Machine-learning estimates, not calculations

Calculations on Pm-3m LuMg(110) on C2/m BaBiO3(111) with estimated r2SCAN+rVV10 (remark: this method failed a lab check: work of separation) yield a work of separation of 5.1 J/m².
Calculations on P63/mmc Hf2S(0001) on I4/mcm Zr2Ni(110) with estimated r2SCAN+rVV10 yield a work of separation of 3.6 J/m².
With estimated r2SCAN+rVV10, we obtain for molybdenum(110) in contact with Ga-terminated 211 MAX-type Ti2GaC(0001) (remark: this method has passed no lab check, and failed one on pairs that react) a work of separation of 4.2 J/m².
With estimated r2SCAN+rVV10, we obtain for P21212 Pd7Se4(010) on P-6m2 LiPd(0001) a work of separation of 2.5 J/m².
With estimated r2SCAN+rVV10, we obtain for P6/mmm YB2(11-20) on Fm-3m Ca(110) a work of separation of 2.2 J/m².
With estimated r2SCAN+rVV10, we obtain for potassium(110) in contact with orthorhombic perovskite-type sodium tantalate (010) (remark: this method failed a lab check: a work of adhesion's change between two substrates) a work of separation of 0.7 J/m².
Calculations on a tetragonal Zr3Si(100)/cubic ruthenium disulfide (100) stack with estimated r2SCAN+rVV10 (remark: this method failed a lab check: work of separation) yield a work of separation of 3.4 J/m².
Calculations on a NaCl-type sodium hydride (100)/cubic lutetium titanate (100) stack with estimated r2SCAN+rVV10 yield a work of separation of 0.9 J/m².
Calculations on an α-Ta(100)/orthorhombic barium zinc oxysulfide (010) stack with estimated r2SCAN+rVV10 (remark: this method failed a lab check: work of separation) yield a work of separation of 1.2 J/m².
With estimated r2SCAN+rVV10, we obtain for an orthorhombic Cu3Sn(100)/tetragonal pentamolybdenum trisilicide (101) stack a work of separation of 3.1 J/m².
Calculations on Cmcm YGe3(001) on P4/mmm NbIr(100) with estimated r2SCAN+rVV10 yield a work of separation of 3.7 J/m².
Calculations on a trigonal silver subfluoride (01-11)/L12 HfIr3(100) stack with estimated r2SCAN+rVV10 yield a work of separation of 3.2 J/m².